Output of a DFT surrogate for materials that may not exist (not first-principles results).

- Mg2ZrIr3 (Cmmm): ML-r2SCAN states at the Fermi level 0.26 per eV per atom
- Ca2Cr7Ge9 (P-43m): ML-r2SCAN states at the Fermi level 0.32 per eV per atom
- La2ThScBi4 (P2/m): ML-r2SCAN+rVV10 states at the Fermi level 0.24 per eV per atom
- InGa3Fe5 (Cmmm): ML-r2SCAN states at the Fermi level 0.42 per eV per atom
- Y4Ru3Sn (Pmm2): ML-r2SCAN states at the Fermi level 0.58 per eV per atom
- Ni2InRu (P6_3/mmc): ML-r2SCAN states at the Fermi level 0.8 per eV per atom
- LiEu2Zn3In3 (P4/m): ML-r2SCAN states at the Fermi level 0.56 per eV per atom
- Sr3Pt2Au (Cmmm): ML-r2SCAN states at the Fermi level 0.32 per eV per atom
- PtRh3Te6 (R-3): ML-r2SCAN states at the Fermi level 0.52 per eV per atom
- MgZr4Zn5 (P4/mnc): ML-r2SCAN states at the Fermi level 0.35 per eV per atom
- Sc2Mn2Si2C (I4/mmm): ML-r2SCAN states at the Fermi level 0.48 per eV per atom
- Ti6PtSn2 (P-62m): ML-r2SCAN states at the Fermi level 0.61 per eV per atom
- Nb5Au4Al (P4/mmm): ML-r2SCAN states at the Fermi level 0.66 per eV per atom
- Pr3PtBi5 (P6_3/mcm): ML-r2SCAN+rVV10 states at the Fermi level 0.43 per eV per atom
- AlCr2S4 (Fd-3m): ML-r2SCAN states at the Fermi level 0.38 per eV per atom
- Co2Ni4CuSn3 (P-3m1): ML-r2SCAN states at the Fermi level 0.47 per eV per atom
- SrPdAs (P6_3/mmc): ML-r2SCAN states at the Fermi level 0.61 per eV per atom
- Mo4AlN2P (P-6m2): ML-r2SCAN states at the Fermi level 0.48 per eV per atom
- LaRh3Bi (Imma): ML-r2SCAN states at the Fermi level 0.48 per eV per atom
- MgCo2Si (Fm-3m): ML-r2SCAN states at the Fermi level 0.26 per eV per atom
- Cu6GeIn (P-6m2): ML-r2SCAN states at the Fermi level 0.29 per eV per atom
- LiZn2GeO4 (I-42m): ML-r2SCAN states at the Fermi level 0.11 per eV per atom
- Pt6Zn5In (Immm): ML-r2SCAN states at the Fermi level 0.20 per eV per atom
- Ba2LaZr2Te4Se4 (P-1): ML-r2SCAN states at the Fermi level 0.25 per eV per atom